the RhSn/SiGe(001) metal-semiconductor junction was studied in ML-r2SCAN meta-GGA, where its interface energy equals 0.47 J/m².